A fitted model's guesses for real and hypothetical materials (not simulated directly):

| crystal | symmetry | case | functional | remark | result |
|---|---|---|---|---|---|
| hexagonal IrNi$_{3}$Co$_{2}$Zr | No. 194 | - | ML-r²SCAN | - | electron-phonon resistivity at 300 K 35.0 μΩ cm |
| amorphous Ga0.9Y0.1O0.91N0.39 on SiGe3 | - | - | ML-r²SCAN with hybrid band edges | a learned potential made the glass; this method failed a lab check | CBO (Ga$_{0.9}$Y$_{0.1}$O$_{0.91}$N$_{0.39}$ relative to SiGe$_{3}$) 0.15 eV |
| Mo2Fe3Sb | P63/mmc | - | ML-r²SCAN | - | intraband plasma frequency 2.46 eV |
| rhombohedral Co$_{2}$FeAl$_{3}$HfSb | No. 146 | - | ML-PBEsol with spin–orbit coupling | - | electron-phonon resistivity at 300 K 74 μΩ cm |
| NbS$_{2}$/1L TiS$_{3}$ | - | - | ML-r²SCAN+rVV10 with HSE06 band edges | this method failed a lab check | electron injection barrier 0.96 eV |
| SnHfTe7 | Ccce | - | ML-r²SCAN+rVV10 | - | direction-averaged coefficient of linear thermal expansion (CLTE) at 300 K 16.3 ×10⁻⁶ K⁻¹ |
| LiHf2O4 | P21/m | (001) surface | ML-PBEsol | - | work function φ 2.53 eV |
| Sm$_{0.6}$La$_{0.4}$O$_{0.91}$N$_{0.39}$ in contact with 1L WSe$_{2}$ | - | - | ML-r²SCAN with hybrid band edges | a learned potential made the glass; this method failed a lab check; 4f levels left out | CBO (Sm$_{0.6}$La$_{0.4}$O$_{0.91}$N$_{0.39}$ relative to WSe$_{2}$) 1.98 eV |
| GaAlS3 | C2/m | - | ML-r²SCAN+rVV10 | without LO-TO splitting | highest phonon wavenumber at q = 0 (without LO–TO splitting) 473 cm-1 |
| CdSO4 | Pmn21 | - | ML-r²SCAN | without LO-TO splitting | highest phonon wavenumber at q = 0 (without LO–TO splitting) 1201 cm-1 |
| monoclinic Ni$_{11}$Cu$_{3}$Sc | No. 12 | - | ML-r²SCAN, quasi-harmonic to first order | - | r2SCAN-calculated average linear thermal expansivity at T = 300 K 11.7 ×10⁻⁶ K⁻¹ |
| triclinic Rh$_{4}$Fe$_{3}$GaMg$_{4}$O$_{16}$ | No. 1 | - | ML-HSE06 | - | ion-clamped dielectric constant 4.97 |
| amorphous Zn$_{0.5}$In$_{0.19}$Mg$_{0.16}$W$_{0.15}$O$_{1.395}$ | - | - | ML-r²SCAN+rVV10 | a learned potential made the glass | density (d) 6.00 g cm⁻³ |
| rhombohedral Sc$_{9}$Cs$_{3}$Sb$_{4}$S$_{23}$ | No. 166 | - | ML-HSE06 | - | estimated E$_{gap}$ 1.03 eV |
| orthorhombic BeNa$_{2}$F$_{4}$ | No. 40 | - | ML-r²SCAN | - | electron band mass 0.63 mₑ |
| rhombohedral Zn$_{3}$BaBr$_{8}$ | No. 166 | - | ML-r²SCAN+rVV10 | - | E$_{form}$ -1.32 eV atom⁻¹ |
| tetragonal Nb$_{2}$BaO$_{6}$ | No. 99 | N at the O position (NO) | ML-r²SCAN+rVV10 with HSE06 band edges | further charges may be stable | (+/0) donor level above the valence band 1.08 eV |
| rhombohedral Mo$_{6}$LaTe$_{8}$ | No. 148 | - | ML-HSE06 | - | estimated E$_{gap}$ 0.00 eV |
| C7H4OBr2 | P21 | - | ML-r²SCAN+rVV10 | - | shear modulus μ 5.6 GPa |
| monoclinic As$_{2}$Te$_{2}$S | No. 12 | (201) facet, from the bulk band edges | ML-HSE06 | - | ionization potential 5.17 eV |
| Cm B$_{4}$C(010)/I4/mmm Ba$_{2}$ZnN$_{2}$(001) heterointerface | - | - | ML-r²SCAN+rVV10 with HSE06 band edges | - | hole barrier from B$_{4}$C into Ba$_{2}$ZnN$_{2}$ -0.74 eV |
| monoclinic V$_{2}$Ni$_{3}$O$_{8}$ | No. 14 | (001) facet, from the bulk band edges | ML-r²SCAN+U | - | ionization potential 6.83 eV |
| Fm$\bar{3}$m CaS(100) contacted by P6$_{3}$/mmc Sr(10$\bar{1}$1) | - | - | ML-r²SCAN+rVV10 with HSE06 band edges | this method failed a lab check | electron injection barrier 0.21 eV |
| triclinic Tl$_{2}$Te$_{3}$O$_{7}$ | No. 2 | Bi at the Tl position (BiTl) | ML-r²SCAN with HSE06 band edges | further charges may be stable | (0/-) acceptor level above the valence band 3.00 eV |